Estimated by a model fitted to DFT

1. zinc-blende GaAs (space group F-43m), In on Ga's site next to interstitial Mn: ML-HSE06 pair binding energy (In_Ga(0) + Mn_i(+2) → In_Ga–Mn_i(+2)) 0.05 eV
2. alpha-SnO (space group P4/nmm), one Be atom in an interstitial position with one C atom in an interstitial position as its nearest neighbour: ML-HSE06 E_B (neutral) 0.86 eV
3. α-quartz SiO2, F on O's site next to O on Si's site: ML-estimated HSE06 complex binding energy, F_O(+1) + O_Si(-1) → F_O–O_Si(0) 4.3 eV
4. θ-Al2O3, 1NN complex of a single As atom replacing Al with a single H interstitial: surrogate HSE06 (remark: shallow levels aren't counted) +1/-1 ionization level above the VBM 4.38 eV
5. orthorhombic YF3, interstitially diffusing Ca in charge state +2: surrogate r2SCAN long-range migration barrier 1.57 eV
6. rhombohedral lithium metatantalate, interstitial vanadium diffusion, q=+3: ML-HSE06 migration barrier 2.21 eV
7. cassiterite (SnO2), Ta_Sn substitutional defect paired with substitutional Li on the Sn site at nearest-neighbour distance: estimated HSE06 (remark: shallow levels aren't counted) 0/-1 thermodynamic level below the CBM 1.93 eV
8. crystalline InGaZnO4, with Ga and Zn ordered in rows, Sn-on-Zn substitution immediately neighbouring the Al_Zn substitutional defect: estimated HSE06 equilibrium binding energy at mid-gap -0.61 eV
9. zinc-blende SiGe, Lu at a Si site paired with Mg replacing a Si atom, an ordered alloy: ML-predicted HSE06 binding energy (positive if they attract) (between neutral defects) 0.45 eV
10. monoclinic ZrO2, Re_Zr-Na_i complex: estimated HSE06 (remark: shallow levels aren't counted) +4/+3 level, VBM-referenced 2.07 eV
11. c-BN, lithium on the boron site paired with the nitrogen vacancy: ML-HSE06 (remark: shallow levels aren't counted) charge transition level (+1/0) below the conduction band minimum 4.48 eV
12. monoclinic HfO2, interstitial K directly beside Sr on the Hf sublattice: surrogate HSE06 binding energy for Sr_Hf(-2) + K_i(+1) → Sr_Hf–K_i(-1) 0.72 eV
13. zinc-blende AlAs, Ba on Al's site next to interstitial C: ML-predicted HSE06 binding energy with the Fermi level at the conduction band's bottom -0.4 eV
14. bixbyite Sc2O3, Te in place of one O atom next to a Ni_i interstitial: estimated HSE06 (remark: shallow levels aren't counted) depth of the +6/+4 level below the CBM 5.2 eV
15. Si2N2O (space group Cmc21), Nb in interstitial configuration carrying total charge 0, orthorhombic: surrogate r2SCAN energy barrier for diffusion (excluding formation) 0.76 eV
16. diamond (C), complex of O on the C site and interstitial C: ML-HSE06 (remark: shallow levels aren't counted) 0/-1 charge-state transition energy above the VBM 3.72 eV
17. diamond cubic elemental silicon, pair made of the H interstitial and the vanadium interstitial: ML-estimated HSE06 binding energy (positive if they attract) (H_i(-1) + vanadium_i(+1) → H_i–vanadium_i(0)) 1.86 eV
18. monoclinic Ga2O3, single H interstitial with an extra Cu atom between lattice sites as its nearest neighbour: ML-predicted HSE06 (remark: shallow levels aren't counted) transition level above valence band (+3/+2) 1.47 eV
19. SiC (space group F-43m), In hopping via vacancies, 3C, on Si's site, paired with a vacancy of Si, charge -1: surrogate r2SCAN kinetic barrier to long-range diffusion 4.8 eV
20. hexagonal La2O3, Li_i-O_i pair: ML-predicted HSE06 complex binding energy for total charge -3 0.26 eV
21. wurtzite GaN (space group P63mc), vacant N site with La on the Ga sublattice as its nearest neighbour: ML-estimated HSE06 binding energy of the +3 complex 1.42 eV
22. quartz-type GeO2, Ta on Ge's site next to Ti on Ge's site: estimated HSE06 binding energy (positive if they attract) (Ta_Ge(0) + Ti_Ge(0) → Ta_Ge–Ti_Ge(0)) 0.23 eV
23. GaP (space group F-43m), O on the P site paired with a P vacancy carrying total charge +2, zinc-blende: ML-predicted r2SCAN migration enthalpy 2.66 eV
24. ZnS, Ge_i, q = +4, zinc-blende: ML-r2SCAN migration barrier 1.84 eV